Surrogate-model predictions for possibly hypothetical materials:

a-GePSeS (atomic ratio Ge:P:Se:S = 39:7:50:4) / ML-r2SCAN+rVV10 (remark: a learned potential made the glass) / formation energy -0.13 eV/atom
rhombohedral Ga8ZnAg6 (space group R-3) / ML-r2SCAN, quasi-harmonic to first order / mean linear thermal expansion at 300 K by r2SCAN 20.7 10⁻⁶/K
trigonal PtMo (space group P-3m1) / ML-DFT (r2SCAN) / mean linear thermal expansion at 300 K 8.0 ppm/K
monoclinic Mg3LaGe2 (space group C2/m), (110) facet / ML-RPBE / adsorption energy of OH by RPBE -1.86 eV
a-Si–Zr–O–N (30.5 at.% Si, 5 at.% Zr, 51.6 at.% O and 12.9 at.% N) / ML-r2SCAN+rVV10 (remark: a learned potential made the glass) / density 2.81 g/cm³
Ra5Nb4O15 (space group P-3m1), (010) surface / ML-DFT (r2SCAN) / surface energy 0.63 J/m²
Cu12AsSe3S2 (space group P4mm), (110) surface / an ML model of the study of adsorption in HSE06+D4 (starting from r2SCAN's structures) / adsorption energy of C by HSE06+D4 4.05 eV
monoclinic Mo5NiCu14Mn2As2P4 (space group P2_1/m) / ML-r2SCAN+rVV10 / shear modulus 67 GPa